Surrogate-model predictions for materials that may not exist (not simulated directly)

Formula & Space group & Case & Method & Surface formation energy [J m-2] \\
\hline
BaAl11 & I41/amd & (112) surface & ML-r2SCAN & 0.80 \\
Ca3Eu3Ge21Rh10 & Ia-3 & (110) surface & ML-r2SCAN & 1.16 \\
Li4CuZnGe2 & P-4m2 & (100) surface & ML-r2SCAN+rVV10 & 1.09 \\
(11$\bar{2}$3) AgIn$_4$SnS$_8$ surface & R3m & - & ML-r2SCAN+rVV10 & 0.46 \\
(101) Na$_7$PO$_6$ surface & P4$_2$/nnm & - & ML-r2SCAN & 0.54 \\
ZnFe6Si & Pm-3 & (210) surface & ML-r2SCAN & 2.09 \\
(0001) CsRb$_2$LaNb$_2$O$_8$ surface & P$\bar{3}$m1 & - & ML-r2SCAN & 0.32 \\
(103) Pt$_2$Sb surface & I4/mmm & - & ML-r2SCAN & 0.72 \\
(310) RhB surface & I4$_1$/amd & - & ML-r2SCAN & 1.91 \\
(40$\bar{1}$) Ca$_2$CuSn$_2$ surface & C2/m & - & ML-r2SCAN & 0.74 \\
(001) K$_{11}$H$_{12}$Pd$_3$Au surface & Pmmn & - & ML-r2SCAN & 0.21 \\
(0001) CoIr surface & R$\bar{3}$m & - & ML-r2SCAN & 2.09 \\
(21$\bar{3}$4) Sr$_3$WO$_6$ surface & R$\bar{3}$ & - & ML-r2SCAN & 0.96 \\
(010) V$_2$In$_3$P$_7$PdPt$_4$ surface & Cmmm & - & ML-r2SCAN & 0.91 \\
(2$\bar{1}$$\bar{1}$3) SrNiBiTaO$_6$ surface & R3 & - & ML-r2SCAN & 1.10 \\
In5Bi3 & I4/mcm & (310) surface & ML-r2SCAN+rVV10 & 0.46 \\